Surrogate-model predictions

{"compound": "tetragonal AuI (001) on top of tetragonal Si3Ge (210) [diamond structure (310)]", "method": "surrogate r2SCAN+rVV10", "work of separation [J m-2]": 0.4}
{"compound": "cubic LaRh2 (100) on top of cubic TbHg (110)", "method": "surrogate r2SCAN+rVV10", "work of separation [J m-2]": 2.9}
{"compound": "tetragonal Zr3Te (100) on top of tetragonal TiAl3 (001)", "method": "surrogate r2SCAN+rVV10", "work of separation [J m-2]": 2.66}
{"compound": "orthorhombic Ag3Sn (001) on top of monoclinic MgWO4 (010)", "method": "surrogate r2SCAN+rVV10", "remark": "this method failed a lab check: work of separation", "work of separation [J m-2]": 0.38}
{"compound": "orthorhombic NbB (111) on top of orthorhombic PdGe (011)", "method": "surrogate r2SCAN+rVV10", "work of separation [J m-2]": 2.98}
{"compound": "Cd (0001)/Mo-terminated A15-type Mo3Si (110) interface", "method": "surrogate r2SCAN+rVV10", "remark": "this method has passed no lab check, and failed one on pairs that react", "work of separation [J m-2]": 2.7}
{"compound": "413 MAX phase AlTi4N3 (0001) on top of α-V2C (110)", "method": "surrogate r2SCAN+rVV10", "work of separation [J m-2]": 4.52}
{"compound": "I4/mcm Ta2Si(112) on R-3c Ga2O3(0001)", "method": "surrogate r2SCAN+rVV10", "remark": "this method failed a lab check: work of separation", "work of separation [J m-2]": 3.08}
{"compound": "tetragonal SnO2 (110) on top of cubic CdF2 (111)", "method": "surrogate r2SCAN+rVV10", "work of separation [J m-2]": 1.36}
{"compound": "orthorhombic CsO (010) on top of hexagonal CdS (0001)A", "method": "surrogate r2SCAN+rVV10", "work of separation [J m-2]": 0.67}
{"compound": "pyrite-type CuS2 (110) on top of fcc Au (100)", "method": "surrogate r2SCAN+rVV10", "work of separation [J m-2]": 1.14}
{"compound": "Pnma Ru2Si(010) on Pmmn Cu3Sn(001)", "method": "surrogate r2SCAN+rVV10", "work of separation [J m-2]": 2.87}
{"compound": "tetragonal SnF4 (001) on top of hexagonal ZnO (10-10)", "method": "surrogate r2SCAN+rVV10", "work of separation [J m-2]": 0.34}
{"compound": "P-3m1 CaMg2Bi2(0001) on R-3m NaInSe2(10-14)", "method": "surrogate r2SCAN+rVV10", "work of separation [J m-2]": 0.67}
{"compound": "hexagonal WB2 (0001) on top of cubic YZn (111)", "method": "surrogate r2SCAN+rVV10", "work of separation [J m-2]": 3.7}
{"compound": "P42/mnm V8N(100) on Fm-3m Pd(100)", "method": "surrogate r2SCAN+rVV10", "work of separation [J m-2]": 5.37}